Properties predicted by machine learning for materials that may not exist

Formula	Symmetry	Theory	Remark	Result
W4Se4SO3	P-3m1	ML-r²SCAN+rVV10	-	lattice vibrational free energy at 50 K 50 meV atom⁻¹
PtRhSbIn	I-4m2	ML-DFT-r2SCAN	-	elastic tensor component C<sub>12</sub> 126 GPa
MnHfTeO<sub>6</sub>	P-3m1	ML-DFT-r2SCAN	-	energy difference from the first conduction band to the next with the same spin 0.7 eV
Ta7Mo	C2/m	ML-DFT-r2SCAN	-	rms Fermi velocity ⟨v_F²⟩^(1/2) 5.0 ×10⁵ m/s
TlInTe<sub>2</sub> (100) (I4/mcm)/KPrO<sub>2</sub> (10-14) (R-3m) junction	-	ML-r²SCAN+rVV10 with HSE06 band edges	4f levels left out	conduction band offset ΔE<sub>c</sub> (positive if lower in KPrO<sub>2</sub>) -4.0 eV
Sc<sub>2</sub>CdZrAs<sub>4</sub>	C2	ML-DFT-r2SCAN	-	spectral width of the hyperbolic regime 0.00 eV
Sc<sub>8</sub>O<sub>2</sub>N<sub>3</sub>	C2/m	ML-DFT-r2SCAN	-	bare conduction-electron plasma energy E<sub>p</sub> 2.4 eV
MoI<sub>3</sub>	R-3m	ML-r²SCAN+rVV10	-	lattice vibrational free energy at 200 K -22 meV atom⁻¹